Al$_3$InN$_4$(10$\bar{1}$) (Cm) was studied in ML-r2SCAN meta-GGA, where its surface energy equals 1.9 J/m2. The (310) surface of MgSc2Se4 (Fd-3m) was studied in ML-r2SCAN meta-GGA, where its surface energy equals 0.7 J/m2.